# A fitted model's guesses for real and hypothetical materials (not simulated directly)

formula & space group & case & method & formation energy E$_f$ [eV] \\
\hline
LiLa$_2$O$_2$(AsO$_4$) & C2 & neutral O vacancy, O-rich & ML-r2SCAN meta-GGA & 2.62 \\
UTi$_3$Mn$_2$Ni$_2$Ge$_4$ & Pn$\bar{3}$ & neutral Mn vacancy, Mn-rich & ML-r2SCAN meta-GGA & 0.99 \\